Estimates for ideal, clean interfaces

Within estimated r²SCAN+rVV10, a Sn(110)/SrIn$_2$P$_2$(0001) stack (remark: this method failed a lab check: work of separation) is found to have a work of separation per unit area of 1.5 J/m2. Within estimated r²SCAN+rVV10, an InTe(100)/TaRu(101) stack is found to have a work of separation per unit area of 2.14 J/m2.